A fitted model's guesses for materials that may not exist.

[ML-DFT (r2SCAN)] AgIrVO6 (space group P-31c): spin polarization of the current = -6 %
[ML-DFT (r2SCAN)] Ru₅Ge (ruthenium germanide) (space group Cmmm): spin polarization of the current = 5 %
[ML-DFT (r2SCAN)] Mn-Ir-Pt-Ga compound MnIrPtGa (space group F4̄3m): spin polarization of the current = 65 %
[ML-r²SCAN+rVV10] UPuSe4 (space group P4/mmm): spin polarization of the current = 87 %
[ML-DFT (r2SCAN)] La₂NiHg₂BRh₂ (space group C2): spin polarization of the current = 7 %
[ML-DFT (r2SCAN)] V-Mg-Co-Sn compound VMgCoSn (space group F4̄3m): spin polarization of the current = 67 %
[ML-DFT (r2SCAN)] ScPtCu2 (space group I4/mmm): spin polarization of the current = 5 %
[ML-DFT (r2SCAN)] Zr-Cu-Rh compound Zr₃Cu₅Rh₆ (space group Pmmn): spin polarization of the current = 2 %
[ML-DFT (r2SCAN)] Ti-Nb-Mo-Sn compound TiNbMoSn (space group F4̄3m): spin polarization of the current = 9 %
[ML-DFT (r2SCAN)] La2Mn3Ga9 (space group C2/c): spin polarization of the current = 16 %
[ML-DFT (r2SCAN)] Ti-Nb-V-Pd compound TiNbVPd (space group F4̄3m): spin polarization of the current = -12 %
[ML-DFT (r2SCAN)] La-Cu-Al compound La₅Cu₂Al (space group I4/mcm): spin polarization of the current = -3 %
[ML-DFT (r2SCAN)] Au₂PtFe₃P₄ (gold platinum iron phosphide) (space group P4̄m2): spin polarization of the current = 18 %
[ML-DFT (r2SCAN)] Nb-Ir-Al compound Nb₂Ir₉Al (space group P4/mmm): spin polarization of the current = 2 %
[ML-DFT (r2SCAN)] Fe₁₂GeSb₂Te₃ (space group Pmn2₁): spin polarization of the current = 57 %
[ML-DFT (r2SCAN)] Cr-Mg compound CrMg (space group Pmm2): spin polarization of the current = 17 %